Estimates from a network trained on simulations for real and hypothetical materials (not simulated directly)

ML-HSE06 predicts that triclinic ordered TaTe1.5S0.5 (space group No. 2) has an estimated band gap of 0.00 eV.

ML-HSE06 gives RbLiDy2O4 (space group P63/mmc) (remark: 4f levels left out) an estimated band gap of 5.33 eV.